Within ML-DFT (r2SCAN), Ag5Sn10Ge3As18 (Pm-3m) is found to have an abs. cross section per particle volume (small sphere in water, 700–1350 nm) of 3.8 μm²/μm³.

Zn2FeCo6Rh (Pnnm, orthorhombic) was studied in ML-DFT (r2SCAN), where its abs. cross section per particle volume (small sphere in water, 700–1350 nm) equals 3.9 μm²/μm³.

Within ML-DFT (r2SCAN), YbIrPb (P-62m) is found to have an abs. cross section per particle volume (small sphere in water, 700–1350 nm) of 5.0 μm²/μm³.

Zn6Pd2N (Fm-3m, cubic) was studied in ML-DFT (r2SCAN), where its abs. cross section per particle volume (small sphere in water, 700–1350 nm) equals 6.0 μm²/μm³.

TaNi7Pt4 (P-1, triclinic) was studied in ML-DFT (r2SCAN), where its abs. cross section per particle volume (small sphere in water, 700–1350 nm) equals 3.3 μm²/μm³.

Within ML-DFT (r2SCAN), Y3AlZn3In2 (P6_3/mmc, hexagonal) is found to have an abs. cross section per particle volume (small sphere in water, 700–1350 nm) of 5.3 μm²/μm³.

Within ML-DFT (r2SCAN), GaIn8Sn2 (C2/m, monoclinic) is found to have an abs. cross section per particle volume (small sphere in water, 700–1350 nm) of 1.3 μm²/μm³.

Hf8Ir3Pd3O14 (P2_1/m, monoclinic) was studied in ML-DFT (r2SCAN), where its abs. cross section per particle volume (small sphere in water, 700–1350 nm) equals 5.3 μm²/μm³.

Sc5InGa6 (Immm, orthorhombic) was studied in ML-DFT (r2SCAN), where its abs. cross section per particle volume (small sphere in water, 700–1350 nm) equals 4.2 μm²/μm³.

Within ML-DFT (r2SCAN), Zn4Ag3Rh2Au (R-3m, rhombohedral) is found to have an abs. cross section per particle volume (small sphere in water, 700–1350 nm) of 4.9 μm²/μm³.

Within ML-DFT (r2SCAN), SrAg2Al3 (P6/mmm) is found to have an abs. cross section per particle volume (small sphere in water, 700–1350 nm) of 5.0 μm²/μm³.

Within ML-DFT (r2SCAN), Pt4Zn11Al (I4/mmm) is found to have an abs. cross section per particle volume (small sphere in water, 700–1350 nm) of 3.8 μm²/μm³.

Within ML-DFT (r2SCAN), Sc3RhB2 (P6_3/mmc, hexagonal) is found to have an abs. cross section per particle volume (small sphere in water, 700–1350 nm) of 5.3 μm²/μm³.

La4GaPS2 (P2/m) was studied in ML-r2SCAN+rVV10, where its abs. cross section per particle volume (small sphere in water, 700–1350 nm) equals 11 μm²/μm³.

Within ML-DFT (r2SCAN), Y2SeNiV3Ge2 (Amm2, orthorhombic) is found to have an abs. cross section per particle volume (small sphere in water, 700–1350 nm) of 4.4 μm²/μm³.

Mg2CoSn (P4/mmm, tetragonal) was studied in ML-DFT (r2SCAN), where its abs. cross section per particle volume (small sphere in water, 700–1350 nm) equals 3.7 μm²/μm³.

NiCu2Ga3 (P6/mmm, hexagonal) was studied in ML-DFT (r2SCAN), where its abs. cross section per particle volume (small sphere in water, 700–1350 nm) equals 4.3 μm²/μm³.

Within ML-DFT (r2SCAN), BaIrZn2Sn (I4mm) is found to have an abs. cross section per particle volume (small sphere in water, 700–1350 nm) of 6.2 μm²/μm³.

Y8P3SeS4 (R-3m, rhombohedral) was studied in ML-DFT (r2SCAN), where its abs. cross section per particle volume (small sphere in water, 700–1350 nm) equals 19 μm²/μm³.

Within ML-DFT (r2SCAN), BaGe2Si (Pm, monoclinic) is found to have an abs. cross section per particle volume (small sphere in water, 700–1350 nm) of 4.9 μm²/μm³.

Within ML-DFT (r2SCAN), AlNi5B3 (R32, rhombohedral) is found to have an abs. cross section per particle volume (small sphere in water, 700–1350 nm) of 5.4 μm²/μm³.

Within ML-DFT (r2SCAN), La2Al6Fe3Ni16Au3 (P4mm) is found to have an abs. cross section per particle volume (small sphere in water, 700–1350 nm) of 4.2 μm²/μm³.

Y2Te (Pnma, orthorhombic) was studied in ML-DFT (r2SCAN), where its abs. cross section per particle volume (small sphere in water, 700–1350 nm) equals 7.3 μm²/μm³.